Machine-learning estimates, not calculations

estimated r²SCAN+rVV10 gives Pnma YCuS2(101) on Pnma SrCaGe(001) an interfacial work of separation of 1.1 J/m^2. estimated r²SCAN+rVV10 predicts that α-Al(100) on top of hcp Er(0001) has an interfacial work of separation of 2.7 J/m^2. estimated r²SCAN+rVV10 predicts that rhombohedral GaF₃(101̄4) on top of orthorhombic BeSiN₂(010) has an interfacial work of separation of 2.4 J/m^2. estimated r²SCAN+rVV10 gives Pm-3m LaSn3(110) on Fm-3m Na2O(110) (remark: this method failed a lab check: work of separation) an interfacial work of separation of 1.2 J/m^2. estimated r²SCAN+rVV10 predicts that cubic ScPt(111) on top of orthorhombic perovskite SrRuO₃(010) has an interfacial work of separation of 4.6 J/m^2. estimated r²SCAN+rVV10 predicts that the Cd(0001)/GaN(101̄0) interface (remark: this method failed its lab check) has an interfacial work of separation of 1 J/m^2. estimated r²SCAN+rVV10 gives rhombohedral Ni₃C(011̄2) on top of TiSi₂(001) [Cmcm] an interfacial work of separation of 4 J/m^2. estimated r²SCAN+rVV10 predicts that L12 NbIr₃(100) on top of tetragonal BaWO₄(001) (remark: this method failed a lab check: work of separation) has an interfacial work of separation of 1.9 J/m^2. estimated r²SCAN+rVV10 predicts that the W(110)/PtSi(210) interface (remark: this method has passed no lab check, and failed one on pairs that react) has an interfacial work of separation of 3.8 J/m^2. estimated r²SCAN+rVV10 predicts that the Al₃Sc(111)/polar orthorhombic hafnia-type ZrO₂(110) interface (remark: this method failed a lab check: a work of adhesion's change between two substrates) has an interfacial work of separation of 1.5 J/m^2. estimated r²SCAN+rVV10 predicts that orthorhombic PdS₂(001) on top of cubic FeS₂(100) has an interfacial work of separation of 0.6 J/m^2. estimated r²SCAN+rVV10 gives tetragonal CdSnAs₂(100) on top of orthorhombic OsAs₂(101) an interfacial work of separation of 1.5 J/m^2. estimated r²SCAN+rVV10 predicts that trigonal MgAl₂C₂(101̄1) on top of monoclinic HfO₂(111̄) has an interfacial work of separation of 1.5 J/m^2. estimated r²SCAN+rVV10 gives C2/m Ni3Sn4(100) on Fd-3m Ge(100) (remark: this method failed a lab check: work of separation) an interfacial work of separation of 2.4 J/m^2. estimated r²SCAN+rVV10 gives hcp Os(0001) on top of rhombohedral CrGeTe₃(0001) (remark: this method failed a lab check: work of separation) an interfacial work of separation of 1.1 J/m^2. estimated r²SCAN+rVV10 predicts that hexagonal MoTe₂(0001) on top of trigonal MgO₂H₂(0001) has an interfacial work of separation of 0.2 J/m^2. estimated r²SCAN+rVV10 gives C40 NbGe₂(0001) on top of hexagonal Na₃As(101̄0) (remark: this method failed a lab check: work of separation) an interfacial work of separation of 1 J/m^2. estimated r²SCAN+rVV10 predicts that Im-3m Na(100) on Pm-3m LuMg(100) has an interfacial work of separation of 0.9 J/m^2. estimated r²SCAN+rVV10 predicts that tetragonal MoSi₂(101) on top of β′-TaRu(101) has an interfacial work of separation of 4.4 J/m^2. estimated r²SCAN+rVV10 predicts that cubic SrHg(110) on top of hexagonal MgB₂(101̄1) has an interfacial work of separation of 1.6 J/m^2. estimated r²SCAN+rVV10 predicts that fcc Au(110) on top of cubic CoAl₂O₄(100) (remark: this method failed a lab check: work of separation) has an interfacial work of separation of 1.2 J/m^2. estimated r²SCAN+rVV10 gives tetragonal CuMnAs(100) on top of cubic BaF₂(111) (remark: this method failed a lab check: work of separation) an interfacial work of separation of 0.8 J/m^2. estimated r²SCAN+rVV10 gives cubic LaCd(110) on top of cubic GaAs(100) (remark: this method failed a lab check: work of separation) an interfacial work of separation of 2 J/m^2. estimated r²SCAN+rVV10 predicts that hexagonal Ti(101̄1) on top of tetragonal ZrSiSe(001) has an interfacial work of separation of 2.5 J/m^2. estimated r²SCAN+rVV10 gives B2 TbMg(100) on top of tetragonal Sr₂TiO₄(001) (remark: this method failed a lab check: work of separation) an interfacial work of separation of 2.3 J/m^2. estimated r²SCAN+rVV10 predicts that Pm-3m HoRh(110) on P21/c MoO2(010) has an interfacial work of separation of 2.5 J/m^2. estimated r²SCAN+rVV10 gives α-Al(100) on top of monoclinic CuAl(101̄) an interfacial work of separation of 2.2 J/m^2. estimated r²SCAN+rVV10 gives rhombohedral Pd₂₀Te₇(112̄0) on top of α-Al(100) an interfacial work of separation of 3.2 J/m^2. estimated r²SCAN+rVV10 predicts that trigonal Sb₂Te(0001) on top of hexagonal Li₃P(0001) (remark: this method failed a lab check: work of separation) has an interfacial work of separation of 0.5 J/m^2. estimated r²SCAN+rVV10 predicts that Cmcm ZrSi2(010) on P63mc CdSe(11-20) (remark: this method failed a lab check: work of separation) has an interfacial work of separation of 1.6 J/m^2. estimated r²SCAN+rVV10 predicts that cubic SrMg(110) on top of fcc Au(100) has an interfacial work of separation of 2.6 J/m^2. estimated r²SCAN+rVV10 gives cubic LaRh₂(111) on top of cubic Laves phase ZrW₂(111) an interfacial work of separation of 4.9 J/m^2.